R-3m Bi(0001) on P63/mmc Ru(10-11), fit 2
functional: ML-r2SCAN+rVV10
Φ(film) − Φ(substrate): -0.98 eV

NiAl (110)/Nb (110) interface
functional: ML-r2SCAN+rVV10
Φ(film) − Φ(substrate): 0.17 eV

TiSb₂ (101)/ZrGe (001) interface
functional: ML-r2SCAN+rVV10
Φ(film) − Φ(substrate): 0.54 eV

P21/m MoTe2(001) on I4/mmm Hf3Te2(001)
functional: ML-r2SCAN+rVV10
Φ(film) − Φ(substrate): 0.58 eV

Li (110)/Cd (0001) interface
functional: ML-r2SCAN+rVV10
Φ(film) − Φ(substrate): -0.61 eV

VP (101̄0)/ZrSi₂ (021) interface, coincidence cell 4
functional: ML-r2SCAN+rVV10
Φ(film) − Φ(substrate): 0.00 eV

Sn (110)/CoSi (100) interface
functional: ML-r2SCAN+rVV10
Φ(film) − Φ(substrate): -0.07 eV

DyH₂ (110)/MnPt (110) interface
functional: ML-r2SCAN+rVV10
Φ(film) − Φ(substrate): -2.59 eV

TiIr₃ (100)/SrMg (100) interface
functional: ML-r2SCAN+rVV10
Φ(film) − Φ(substrate): 1.82 eV

MoB₂ (101̄1)/W₂C (111) interface
functional: ML-r2SCAN+rVV10
Φ(film) − Φ(substrate): 0.42 eV

LaMg₂ (100)/Ta₂AlC (0001) interface
functional: ML-r2SCAN+rVV10
Φ(film) − Φ(substrate): -1.84 eV

Cu₃Au (111)/W₂C (010) interface
functional: ML-r2SCAN+rVV10
Φ(film) − Φ(substrate): 0.26 eV

Pt (111)/WP₂ (010) interface
functional: ML-r2SCAN+rVV10
Φ(film) − Φ(substrate): 0.80 eV

Cu₃Au (100)/Pt₃Te₄ (0001) interface
functional: ML-r2SCAN+rVV10
Φ(film) − Φ(substrate): -0.17 eV

Pd₃Sn (111)/Cu (110) interface, coincidence cell 2
functional: ML-r2SCAN+rVV10
Φ(film) − Φ(substrate): 0.24 eV

CuAl (112̄)/YIr₂ (100) interface
functional: ML-r2SCAN+rVV10
Φ(film) − Φ(substrate): -0.17 eV

YB₂ (101̄0)/monoclinic NbSe₂ (201̄) interface
functional: ML-r2SCAN+rVV10
Φ(film) − Φ(substrate): -1.07 eV

P4/nmm ZrSiSe(001) on C2/m Ni3Sn4(100), fit 2
functional: ML-r2SCAN+rVV10
Φ(film) − Φ(substrate): 0.59 eV

P6/mmm NdGa2(0001) on P63/mmc Nb2GaC(0001)
functional: ML-r2SCAN+rVV10
Φ(film) − Φ(substrate): -0.21 eV

Fm-3m YP(100) on Fm-3m Ir2P(100), fit 3
functional: ML-r2SCAN+rVV10
Φ(film) − Φ(substrate): -1.11 eV

Fm-3m Rh(111) on P63/mmc Zr(0001)
functional: ML-r2SCAN+rVV10
Φ(film) − Φ(substrate): 0.80 eV

Tl (0001)/Pt (111) interface
functional: ML-r2SCAN+rVV10
Φ(film) − Φ(substrate): -2.18 eV

TiRu (100)/LiTl (100) interface
functional: ML-r2SCAN+rVV10
Φ(film) − Φ(substrate): 0.52 eV

Ti₅Al₂C₃ (0001)/LuPd (111) interface
functional: ML-r2SCAN+rVV10
Φ(film) − Φ(substrate): 0.79 eV